Machine-learning estimates for known or invented materials.

Calculations on glassy Zn0.49In0.22Se0.29 with ML-r²SCAN with HSE06's shift (remark: a learned potential made the glass; this method failed a lab check) yield a predicted band gap energy by the Tauc method of 1.03 eV.